Predictions of a model fitted to DFT (not calculations):

ML-HSE06 hybrid DFT run on a-Se₄₃Ge₃₉Sb₁₈ (remark: a learned potential made the glass) finished: estimated electronic band gap ignoring tail states = 1.54 eV
ML-HSE06 hybrid DFT run on a-Si₀.₇₄Y₀.₁₇Ti₀.₀₉O₁.₁₉N₀.₄₉ (remark: a learned potential made the glass) finished: estimated electronic gap counting tail states = 3.50 eV